formula  symmetry  method  r2SCAN gap with the coupling [eV]
K2Ba(SO4)2  R-3m  ML-r²SCAN with spin–orbit coupling  6.7
orthorhombic Si11H21AuI4N2  No. 36  ML-r²SCAN with spin–orbit coupling  1.9
AgBi8Sc7(BO3)16  P1  ML-r²SCAN with spin–orbit coupling  0.8
NaMnSeS  Pmmn  ML-r²SCAN with spin–orbit coupling  0.4